Surrogate-model predictions

film of Au (111) on MoB (110) by surrogate r²SCAN+rVV10 (remark: this method has passed no lab check, and failed one on pairs that react) → interface separation energy 2.6 J/m2